Approximate values: calculated results with some random noise added.

The entry for Sb_i diffusion in bixbyite indium sesquioxide (net charge +5) (remark: In r2SCAN a form with the displaced host atom further from the guest, or the host further rearranged, lies up to 1.4 eV below the lowest compact form) records the approximate HSE06 hybrid DFT migration barrier (in all three dimensions) as about 1.70 eV.
If you need the solute-vacancy binding energy (positive if they attract) for Ag-vacancy-assisted migration of Ag-site Mo in Ag (metallic silver), approximate r2SCAN meta-GGA gives about 0.03 eV.
Result for O as an interstitial at the interface of Ge on Si0.25Ge0.75(001) (1.59×10¹⁴ per cm²) (remark: the alloy is an ordered stand-in), approximate r2SCAN meta-GGA level, segregation energy (from the interior of Si0.25Ge0.75): 0.1 eV.
The approximate HSE06 hybrid DFT data give the binding energy (positive if they attract) (between neutral defects) for a Fe_Ga-S_O pair in monoclinic gallia as about 0.11 eV.
